ML estimates for real and hypothetical materials:

With ML-r2SCAN+rVV10 with HSE06 band edges, we obtain for P6/mmm LaZn5(10-10) on P63/mmc BN(0001) (remark: this method failed a lab check) a Schottky barrier height for electrons of 1.8 eV.

With ML-r2SCAN with HSE06 band edges, we obtain for a substitutional chlorine impurity at the oxygen site in Ga4SnO7 in Pmn21 (in the growth that favours it most) (remark: further charges may be stable) a defect formation energy at mid-gap of 0.5 eV.

With ML-r2SCAN+rVV10, we obtain for BaAl2S4 (barium thioaluminate) in Pnma (at 300 K) a lattice thermal conductivity without isotope scattering of 3.2 W/m-K.

Calculations on V5GaSn2 in I4/mcm with ML-DFT (r2SCAN) yield a G-modulus of 79 GPa.

With ML-r2SCAN+rVV10, we obtain for amorphous B44Si28Ge17Na11 oxide (remark: a learned potential made the glass) a mass density (ρ) of 2.4 g/cc.

With ML-DFT (r2SCAN), we obtain for largely disordered Tl3Hf on top of a-SiO2 (remark: a learned potential made the glass; this method failed a lab check) an effective workfunction Φ_eff of 3.8 eV.

With ML-DFT (r2SCAN), we obtain for SiBCP in Pmm2 a predicted band gap of 0.3 eV.

With ML-HSE06 + SOC, we obtain for the GaAs–GaP heterointerface on GaP(001) (remark: this method failed a lab check) a valence band offset Ev(first layer) − Ev(second layer) of 0.7 eV.

With ML-r2SCAN with HSE06's shift, we obtain for amorphous Hf26Se46S28 (remark: a learned potential made the glass; this method failed a lab check) a predicted Tauc optical gap of 2.0 eV.

Calculations on amorphous B71Nb21Al8 oxide with ML-r2SCAN+rVV10 (remark: a learned potential made the glass) yield an elastic modulus (E) of 43 GPa.

With ML-DFT (r2SCAN), we obtain for Li3MgZn in R3m a ΔHf of -0.1 eV/atom.

Calculations on rhombohedral NdAlO3(01-12) covered by tetragonal InGaAs2(100) [zincblende (110)] with ML-r2SCAN+rVV10 with HSE06 band edges (remark: 4f levels left out) yield a valence band offset Ev(film) − Ev(substrate) of 2.6 eV.

With ML-r2SCAN+rVV10, we obtain for bilayer ThSe3 (remark: this method failed a lab check) an energy per unit area required to separate the layers of 0.28 J m-2.

With ML-DFT (r2SCAN), we obtain for boron in cobalt at 550 K a ΔG_seg at grain boundaries of -1.5 eV.

Calculations on Ba2Zn6Ge3 in P-62m with ML-DFT (r2SCAN) yield a ħω_p of 2.6 eV.

Calculations on a substitutional vanadium impurity at the tungsten site in HgWO4 (mercury(II) tungstate) in Pca21 with an ML model of the study of a defect (r2SCAN+rVV10, against HSE06's band edges, with one trapped carrier's self-interaction removed) (remark: further charges may be stable) yield a defect formation energy E_f (EF at midgap, most favorable chemical potentials) of 0.9 eV.